Compound, Symmetry, Method, CB spin splitting [meV]
Ba2AlNbO6, P63/mmc, ML-r²SCAN+SOC, 0.0
Co4Zr3TiO12, I4mm, ML-r²SCAN+SOC, 0.1
Ge2Mg2O10TiZr, P-1, ML-r²SCAN+SOC, 0.0
Cs2Po, Fm-3m, ML-r²SCAN+SOC, 0.0
Bi3SBr7, P3m1, ML-r²SCAN+SOC, 19.2
BaGeLa2N4, Cmcm, ML-r²SCAN+SOC, 0.0
BrI5Rb6, C2/m, ML-r²SCAN+SOC, 0.0
BrLuMgSe2, C2/m, ML-r²SCAN+SOC, 0.0
Mg3Ni3S6Sc2Se9Y5, Pmm2, ML-r²SCAN+SOC, 0.2
Br8KLa2Tl, C2/c, ML-r²SCAN+SOC, 0.0
Rb2PtBr6, Fm-3m, ML-r²SCAN+SOC, 0.0
BaLi2S4Sn, I222, ML-r²SCAN+SOC, 0.0
H8In2O10Si16, I4122, ML-r²SCAN+SOC, 0.1
AuCs3Se2, R-3c, ML-r²SCAN+SOC, 0.0
Hg2MgO5Zn2, I-4m2, ML-r²SCAN+SOC, 0.1
Ba3O14Ra3Zr4, C2, ML-r²SCAN+SOC, 0.0
Cl3F2Sb, I-4, ML-r²SCAN+SOC, 0.0
WMo2S6, P-6m2, ML-r²SCAN+SOC, 1.5
O4PtSe, Ima2, ML-r²SCAN+SOC, 29.4
C9H11BrO5, Pca21, ML-r²SCAN+SOC, 0.0
O3SZn, C2/m, ML-r²SCAN+SOC, 0.0
C9H18N2O2, P-1, ML-r²SCAN+SOC, 0.0
BaB2O4, R-3c, ML-r²SCAN+SOC, 0.0
CHo2N2O2, P-3m1, ML-r²SCAN+SOC, 0.0